Surrogate-model predictions

## ZnTe, Cr(i)(+1), zinc-blende
estimated HSE06 results
migration barrier: 0.51 eV